These calculated values have been blurred a little, so none is exact

According to approximate HSE06, N substituting for O directly beside the N_O substitutional defect in monoclinic HfO2 in P21/c has a ε(+3/+2) referenced to the valence band edge of 2.46 eV.
At the approximate HSE06 level, a complex of the H_i defect and Ga at a site normally held by Al at nearest-neighbour separation in α-Al2O3 (remark: some electrons of Ga_Al–H_i(-2) may be the host's own) shows a transition level above valence band (-1/-2) of 7.4 eV.